Rough figures, taken from calculations and perturbed at random

Q: What does approximate r2SCAN give for diffusion of interstitial boron in hexagonal lanthanum(III) oxide in P-3m1 (triply positive) (remark: The lowest form's or the saddle's largest moves, in the smaller cell and then in HSE06, add up to over 0.8 Å, so HSE06's value is less sure)?
A: The migration barrier (within the (0 0 1) plane) is 0.89 eV.

Q: What does approximate r2SCAN give for diffusion of the Mn<sub>Nb</sub>-Vac<sub>Nb</sub> complex in niobium metal (Nb)?
A: The migration barrier (in all three dimensions) is 0.71 eV.

Q: What does approximate r2SCAN give for diffusion of the In<sub>W</sub>-Vac<sub>W</sub> complex in wolfram (W)?
A: The migration barrier (in all three dimensions) is 1.89 eV.

Q: What does approximate HSE06 give for S migration by the interstitial mechanism in HfO2 in P21/c (monoclinic, charge +2)?
A: The migration barrier (within the (1 0 0) plane) is 2.09 eV.

Task: estimate the approximate r2SCAN result for diffusion of interstitial phosphorus in magnesia (MgO) (triply positive).
Answer: migration barrier (in all three dimensions) 1.72 eV

Q: What does approximate r2SCAN give for diffusion of interstitial arsenic in rutile stannic oxide in P4<sub>2</sub>/mnm (triply positive) (remark: r2SCAN's barrier changed by -0.36 eV from the smaller supercell to the larger, so it may not be converged in the cell's size)?
A: The migration barrier (in all three dimensions) is 1.63 eV.

Q: What does approximate r2SCAN give for diffusion of interstitial tin in orthorhombic yttrium trifluoride in Pnma (net charge 0)?
A: The migration barrier (along [0 1 0]) is 1.03 eV.

Q: What does approximate r2SCAN give for diffusion of interstitial tungsten in 4H-carborundum in P6<sub>3</sub>mc (net charge 0)?
A: The migration barrier (within the (0 0 1) plane) is 2.94 eV.

Q: What does approximate r2SCAN give for diffusion of interstitial molybdenum in corundum aluminium oxide in R-3c (triply positive, unpaired electrons: 3) (remark: 1 of the search's elastic bands or relaxations gave no result, which could hide a lower path)?
A: The migration barrier (along [0 0 1]) is 4.08 eV.

Q: What does approximate r2SCAN give for diffusion of interstitial phosphorus in tetragonal strontium titanium oxide in I4/mcm (net charge +5)?
A: The migration barrier (in all three dimensions) is 1.98 eV.

Task: estimate the approximate r2SCAN result for diffusion of interstitial potassium in garnet Y<sub>3</sub>Al<sub>5</sub>O<sub>12</sub> in Ia-3d (singly positive) (remark: 1 of the search's elastic bands or relaxations gave no result, which could hide a lower path).
Answer: migration barrier (in all three dimensions) 1 eV

Q: What does approximate r2SCAN give for F migration by the interstitial mechanism in TiSi2 in Fddd (C54)?
A: The migration barrier (along [3 0 -1]) is 0.35 eV.

Task: estimate the approximate r2SCAN result for diffusion of interstitial helium in zincblende zinc(II) sulfide in F-43m (net charge 0).
Answer: migration barrier (in all three dimensions) 0.51 eV

Task: estimate the approximate r2SCAN result for diffusion of interstitial palladium in aluminium nitride (AlN) (net charge 0).
Answer: migration barrier (within the (0 0 1) plane) 1.03 eV

Task: estimate the approximate r2SCAN result for diffusion of interstitial hafnium in β-trisilicon tetranitride in P6<sub>3</sub>/m (doubly positive, unpaired electrons: 2).
Answer: migration barrier (along [0 0 1]) 0.1 eV

Q: What does approximate r2SCAN give for diffusion of interstitial vanadium in zinc(II) oxide (ZnO) (triply positive, unpaired electrons: 2) (remark: In r2SCAN a form with the displaced host atom further from the guest, or the host further rearranged, lies up to 0.3 eV below the lowest compact form)?
A: The migration barrier (in all three dimensions) is 0.93 eV.

Task: estimate the approximate r2SCAN result for diffusion of the Ga<sub>B</sub>-Vac<sub>B</sub> complex in zincblende boron monoarsenide in F-43m (triply negative) (remark: The r2SCAN search in 216 sites also met a path whose top is at only about 3.4 eV).
Answer: migration barrier (in all three dimensions) 3.58 eV

Q: What does approximate HSE06 give for diffusion of interstitial bromine in rhombohedral lanthanum aluminum oxide in R-3c (singly negative)?
A: The migration barrier (in all three dimensions) is 0.86 eV.

Task: estimate the approximate r2SCAN result for diffusion of interstitial palladium in germanium (Ge) (net charge 0).
Answer: migration barrier (in all three dimensions) 0.18 eV